Task: estimate the ML-r²SCAN result for ZnSc₂S₄O₁₂ in Pc.
Answer: mh 8 m_0

Q: What does ML-r²SCAN give for Sr2Zn3O4F2 in P4/m?
A: The mh is 1.8 m_0.

Task: estimate the ML-r2SCAN+rVV10 result for P₃H₁₃C₆SO₂ in P1̄.
Answer: mh 7 m_0

Task: estimate the ML-r2SCAN+rVV10 result for SnFr₆H₈ in R3̄.
Answer: mh 1.7 m_0

Task: estimate the ML-r2SCAN+U result for Ge(VO)₂(PO₄)₂·4H₂O in P1̄.
Answer: mh 11 m_0

Task: estimate the ML-r2SCAN+rVV10 result for CsK4Cl5 in R3m.
Answer: mh 5 m_0

Q: What does ML-r2SCAN+rVV10 give for C₁₃H₉CoAsNa₅ in C2/c?
A: The mh is 6 m_0.

Q: What does ML-r2SCAN+rVV10 give for Sc₂Ca₂MnSe₆ in C2/m?
A: The mh is 2.0 m_0.

Q: What does ML-r2SCAN+U+rVV10 give for MnHg₂Cs₃Br₉ in R3̄m?
A: The mh is 1.0 m_0.

Q: What does ML-r²SCAN give for V₂O₉P₂ in Pnma?
A: The mh is 17 m_0.

Task: estimate the ML-r²SCAN result for Ac₂SrH₈ in P3₁21.
Answer: mh 0.9 m_0

Q: What does ML-r2SCAN+U give for VNbMnO₆ in Pca2₁?
A: The mh is 5 m_0.

Q: What does ML-r2SCAN+rVV10 give for BaLi₄Sb₂ in R3̄m?
A: The mh is 0.5 m_0.

Q: What does ML-r²SCAN give for rubidium iodate in Pmn2₁?
A: The mh is 1.1 m_0.

Task: estimate the ML-r²SCAN result for BaNaAsTe₃ in Pnnm.
Answer: mh 1.1 m_0

Q: What does ML-r2SCAN+rVV10 give for MgSb₆Se₉Br₂ in P312?
A: The mh is 0.7 m_0.

Task: estimate the ML-r2SCAN+rVV10 result for BiLa₃Te₆ in Cmc2₁.
Answer: mh 1.0 m_0

Q: What does ML-r2SCAN+rVV10 give for LuPaS4 in C2/m?
A: The mh is 0.9 m_0.

Q: What does ML-r2SCAN+rVV10 give for GaHoBr₆ in P1?
A: The mh is 3 m_0.

Task: estimate the ML-r2SCAN+rVV10 result for C10H2Ag4O8 in P21/c.
Answer: mh 4 m_0

Q: What does ML-r2SCAN+U give for GaMoO3 in C2/c?
A: The mh is 7 m_0.

Q: What does ML-r²SCAN give for Y10Mg3W3N18 in Cmcm?
A: The mh is 1.6 m_0.

Task: estimate the ML-r2SCAN+rVV10 result for C₂₀H₁₄OS in P2₁/m.
Answer: mh 6 m_0

Task: estimate the ML-r²SCAN result for TcCsF₆ in R3̄m.
Answer: mh 23 m_0